formula & method & remark & result \\
\hline
bilayer AgBiAs2Se6 & ML-r²SCAN+rVV10 & this method failed a lab check & interlayer separation energy 0.292 J m⁻² \\
orthorhombic V2C(010)/trigonal MgCl2(0001) interface & ML-r²SCAN+rVV10 & this method failed a lab check & work of interfacial separation 0.37 J m⁻² \\
ReO3 on AlGaN2(000-1) & ML-r²SCAN & - & interfacial energy γ -2.95 J m⁻² \\
Ir(Mg) alloy at 550 K & ML-r²SCAN & - & grain boundary segregation free energy -0.42 eV \\